Surrogate-model predictions

Formula & Symmetry & Case & Method & Remark & Result \\
\hline
germanium & - & extra H atom between lattice sites directly beside a single Ag atom replacing Ge & ML-predicted HSE06 & - & binding energy, neutral complex from neutral partners 1.53 eV \\
4H-SiC & - & complex of an As atom occupying a C site and Te in place of one C atom & ML-HSE06 & - & binding energy (positive if they attract) (As_C(+1) + Te_C(+2) → As_C–Te_C(+3)) -0.95 eV \\
Al2O3 & R-3c & Mn atom at an interstitial site carrying total charge 0, corundum & ML-estimated r2SCAN & - & long-range migration barrier 2.42 eV \\
wurtzite AlN & - & one Co atom in an interstitial position directly beside one C atom in an interstitial position & surrogate HSE06 & - & Fermi-level-dependent binding energy at mid-gap 1.21 eV \\
zinc-blende ZnSe & F-43m & nearest-neighbour configuration of substitutional F on the Se site and the Na_Zn substitutional defect & estimated HSE06 & - & binding energy (positive if they attract) (F_Se(+1) + Na_Zn(-1) → F_Se–Na_Zn(0)) 1.26 eV \\
hexagonal GaN & - & hafnium substituting for gallium next to an extra, interstitial oxygen atom & estimated HSE06 & - & fixed-charge binding energy for Hf_Ga(+1) + O_i(0) → Hf_Ga–O_i(+1) 0.6 eV \\
β-Si3N4 & P63/m & Be substituting for Si and C occupying one N site on neighbouring sites & estimated HSE06 & - & binding energy of the pair in charge state -3 -1.99 eV \\
cubic GaAs & - & complex of Na on the Ga site and a Na atom at an interstitial site & ML-predicted HSE06 & - & neutral-state association energy 1.88 eV \\
orthorhombic Si2N2O & - & Ru on interstitial sites carrying total charge +2 & ML-estimated r2SCAN & - & migration enthalpy 0.92 eV \\
monoclinic ZrO2 & P21/c & substitutional Mg on the Zr sublattice next to a Na_Zr substitution & ML-predicted HSE06 & shallow levels aren't counted & -3/-5 thermodynamic level (from VBM) 2.35 eV \\
BAs & F-43m & vacancy-mediated cadmium diffusion, zinc-blende, on B's site, paired with a vacancy of B, charge +2 & ML-predicted HSE06 & - & hopping barrier for long-range diffusion 3.32 eV \\
tungstenite (WS2) & P63/mmc & Ag_W substitution paired with substitutional Ga on the S sublattice & surrogate HSE06 & shallow levels aren't counted & transition level above valence band (0/-1) 0.63 eV \\
zinc-blende ZnS & F-43m & Hf_Zn-V_Zn complex & surrogate HSE06 & - & pair binding energy for a Fermi level at the valence band's top 0.34 eV \\
cubic diamond (C) & - & nearest-neighbor pair of interstitial Cl and N at a C site & ML-HSE06 & shallow levels aren't counted & +1/0 transition level relative to the CBM (downward) 3.34 eV \\
InGaAs2 & - & +1 state of diffusing Bi interstitials, ordered zinc-blende & ML-estimated r2SCAN & - & migration energy 0.81 eV \\
InP & F-43m & C on P moving with a neighbouring V_P, q = +2, zinc-blende & estimated HSE06 & - & diffusion barrier 2.23 eV \\
monoclinic Ga2O3 & - & complex of Ge replacing a Ga atom and a Fe atom at an interstitial site & ML-HSE06 & - & binding energy (positive if they attract) (between neutral defects) -0.01 eV \\
TaN & P-6m2 & Ag migration by the vacancy mechanism, WC-type, on N's site, paired with a vacancy of N & ML-predicted r2SCAN & - & energy barrier for diffusion (excluding formation) 4.34 eV \\
ZrSiO4 & I41/amd & complex of the La_Zr substitutional defect and Be at a site normally held by Si at nearest-neighbour separation & estimated HSE06 & - & defect-pair binding energy for Be_Si(0) + La_Zr(-1) → Be_Si–La_Zr(-1) 0.69 eV \\
fluorite-type CoSi2 & - & interstitially diffusing He & ML-predicted r2SCAN & - & migration barrier 0.52 eV \\
zircon-type HfSiO4 & - & single Mg atom replacing Si paired with W substituting for Hf at nearest-neighbour distance & estimated HSE06 & - & binding energy of the neutral pair 5.75 eV \\
monoclinic hafnium dioxide & P21/c & Hf-site Mg next to the vanadium interstitial & ML-estimated hybrid DFT (HSE06) & - & Eb (positive = bound) for Mg_{Hf}⁻² + vanadium_{i}⁻¹ -> (Mg_{Hf}-vanadium_{i})⁻³ 0.04 eV \\
diamond cubic Si & - & As on Si's site next to interstitial Cu & estimated HSE06 & - & stabilization energy of the pair in As_Si(+1) + Cu_i(+1) → As_Si–Cu_i(+2) -0.42 eV \\
bixbyite In2O3 & Ia-3 & S replacing an O atom next to a Zr atom occupying an In site & estimated HSE06 & shallow levels aren't counted & transition level above valence band (+5/+3) 0.56 eV \\
Sc2O3 & Ia-3 & +2 state of S on the O site paired with a O vacancy, bixbyite & estimated r2SCAN & - & kinetic barrier to long-range diffusion 1.8 eV \\
InGaZnO4 & P2/m & As on In's site next to In on O's site, an ordered alloy & ML-estimated HSE06 & shallow levels aren't counted & transition level for +5/+3 relative to the VBM 1.19 eV \\
litharge-type SnO & - & first-neighbour pair formed by a single C interstitial and a single Cu interstitial & ML-estimated HSE06 & - & binding energy (positive if they attract) (Fermi level at the valence band's top) -0.11 eV \\
Cu2O & Pn-3m & Na_Cu-Co_i pair & estimated HSE06 & - & binding energy at E_F = mid-gap 0.23 eV \\
GeO2 & P42/mnm & interstitial Br carrying total charge +3, rutile & ML-r2SCAN & - & migration energy 1.36 eV \\
YOF & R-3m & Hf migration by the interstitial mechanism, rhombohedral, charge +2 & ML-estimated HSE06 & - & activation energy for migration 1.91 eV \\
rhombohedral LaAlO3 & - & 0 state of Co in interstitial configuration & estimated r2SCAN & - & kinetic barrier to long-range diffusion 0.84 eV \\
hexagonal BN & - & complex of Cl in place of one N atom and an Y_B substitution & ML-estimated HSE06 & - & charge-neutral pair binding energy 1.68 eV \\